Surrogate-model predictions

Calculations on Ni(001) on RhSi(110) (FeSi structure) with ML-estimated r²SCAN+rVV10 (remark: this method has passed no lab check, and failed one on pairs that react) yield a W_sep of 3.97 J m-2.
Calculations on P42/mnm IrO2(110) on Fm-3m KBr(110) with ML-estimated r²SCAN+rVV10 (remark: this method failed a lab check: work of separation) yield a W_sep of 1.14 J m-2.
With ML-estimated r²SCAN+rVV10, we obtain for BaWO4 (101) (scheelite type) covered by Sb (0001) (remark: this method failed a lab check: a work of adhesion's change between two substrates) a W_sep of 0.25 J m-2.
Calculations on Bi2O3 (010) (bismite type) covered by Hf (0001) with ML-estimated r²SCAN+rVV10 (remark: this method failed a lab check: a work of adhesion's change between two substrates) yield a W_sep of 2.77 J m-2.